Estimates, from a fitted model

# ML-estimated band gap [electronvolts]; ML-estimated volume modulus [gigapascals]; ML-estimated isotropic shear modulus [gigapascals]
Ba2Cd(AlO2)6 = 5.17, 97, 46
RuGe0.25Sn0.75 = 0.08, 161, 69
NaBa2GaS4 = 3.47, 41.6, 22
InGa2Ag3S6 = 2.36, 59, 19
InBS3 = 2.65, 40.8, 19
K5WNO4 = 3.03, 33.6, 14
V0.0009Be0.9991S = 4.20, 107, 67
NaGd(PO3)2 = 6.02, 74, 35
V3O4.25S0.75 = 0.30, 175, 74
CsLiGa0.05Mo0.95O4 = 4.20, 24.6, 13
Sn0.05Ge0.95S2 = 3.34, 20.9, 14
BiOBr0.97I0.03 = 2.56, 42.3, 22
NaIn0.8Y0.2Si2O6 = 5.51, 102, 54
Si0.05Ti0.95N2 = 1.47, 272, 150
SnS0.8Te0.2 = 0.84, 36.3, 18
Pb0.3Ba0.7F2 = 6.10, 54, 24
Sr3Sb4Te9 = 0.54, 34.8, 19
SrNb1.9Ta0.1V2O11 = 2.09, 64, 36
Zn0.96Ba0.04O = 3.19, 136, 43
CuNiSe4 = 0.34, 73, 31
NbCu3Se0.9S3.1 = 2.41, 44.1, 27
RbSe3Cl = 2.03, 13.1, 6.7
Ag2Ga2GeSe6 = 1.96, 40.2, 18
LiCeSe2 = 2.06, 47.6, 25
Te4HgGa2 = 1.30, 32.2, 18
NiSiTe3 = 0.38, 35.7, 18
KNd4ScCoO9 = 2.68, 131, 61
In1.48Ga0.52HgSe4 (I-4) = 1.57, 35.7, 18
Sm2Fe0.1Ni0.9MnO6 = 1.50, 176, 75
Pr2SiO4Se0.05S0.95 = 3.51, 113, 53
Tl2NbAgS4 = 2.12, 24.6, 10
LaMn0.97Pd0.03O2.992 = 1.23, 129, 65